At the ML-r²SCAN level, non-crystalline 45.7Al₂O₃–42.5SiO₂–11.8Y₂O₃ (mol%) (remark: a learned potential made the glass) shows a static dielectric constant ε0 of 8.4.
According to ML-r²SCAN, amorphous S64K36 oxide (remark: a learned potential made the glass) has a static dielectric constant ε0 of 6.38.